crystal & space group & functional & minimum Drude plasma frequency over polarization directions [eV] \\
\hline
La6BiSe5 & C2/m & ML-r²SCAN+rVV10 & 3.52 \\
Zr2Ni2GeAlAs2 & P-4m2 & ML-r²SCAN & 2.19 \\
La8RhPt5 & I-4m2 & ML-r²SCAN & 2.04 \\
Y4Co2Sn5 & C2/m & ML-r²SCAN & 1.57 \\
SrAl2V7CuIr & Pmmm & ML-r²SCAN & 1.27 \\
Hf4AgNi & I422 & ML-r²SCAN & 2.47 \\
SrNi4Ge6 & I-42m & ML-r²SCAN & 3.31 \\
Hf4Cr3Mo21 & R-3m & ML-r²SCAN & 3.45 \\